At the ML-DFT-r2SCAN level, the (11-1) CrZn4Li3O8 surface [C2/m] shows an E_ads of NH3 (r2SCAN) of -1.04 eV.
According to ML-DFT-r2SCAN, Zn2Au3 [P4/m] has a shear elastic modulus of 23.4 GPa.
At the ML-DFT-HSE06 level, BaSiTe3 [I4_1cd] shows an estimated band gap of 1.37 eV.
At the ML-r2SCAN+rVV10 with HSE06 band edges level, Ag vacancy in Ag5AuF8 [C2/c] (in the growth that favours it most) (remark: further charges may be stable) shows a formation energy with the Fermi level at midgap of 0.29 eV.
According to ML-DFT-r2SCAN, PtGaHf6C2 [Cmcm] has a plasma frequency ω_p of 3.07 eV.
At the ML-r2SCAN+rVV10 level, amorphous As0.81Sb0.09P0.1 (remark: a learned potential made the glass) shows an energy of formation from the elements of 0.11 eV atom⁻¹.
According to ML-HSE06 + spin-orbit coupling, ZnS0.3125Se0.6875/In0.1875Al0.5Ga0.3125As on GaAs(001) (remark: this method failed a lab check) has a conduction band offset ΔE_c (positive if lower in ZnS0.3125Se0.6875) of 0.20 eV.
At the ML-r2SCAN+rVV10 level, the Sr (111)–Al2O3 (100) (β-gallia type) interface (remark: this method failed a lab check) shows an ideal work of separation (W_sep) of 0.48 J/m^2.
According to ML-r2SCAN+rVV10 with HSE06 band edges, I4_1md NbP (101) deposited on R-3m RbLuS2 (0001) (remark: this method failed a lab check) has an n-type Schottky barrier height of 3.00 eV.
At the ML-r2SCAN+rVV10 level, amorphous Hf64Zr25Nb11 oxynitride with 41% N (remark: a learned potential made the glass) shows an energy of formation from the elements of -2.78 eV atom⁻¹.
At the ML-r2SCAN and r2SCAN+rVV10 level, Zn17Cd18BaSe36 [I-42m] shows a static relative permittivity of 10.1.
According to ML-DFT-r2SCAN, W6YCa3Si8 [P1] has a ΔH_f of -0.38 eV atom⁻¹.
At the ML-r2SCAN+rVV10 with HSE06 band edges level, Fdd2 TiP2S6(100) on P63/mmc MoSe2(0001) shows a valence band offset ΔE_v (positive if lower in MoSe2) of -1.58 eV.
According to ML-r2SCAN+U, NaTlPbBr6 [P-31c] has an estimated band gap of 1.53 eV.
According to ML-r2SCAN+U, a neutral Rb vacancy in Fe2LiKRb4F12 [R-3m] (Rb-rich) has an energy of formation of 6.34 eV.
At the ML-DFT-r2SCAN level, the (010) surface of NbAl2CN4 [Pmn21] shows a surface energy of 1.37 J/m^2.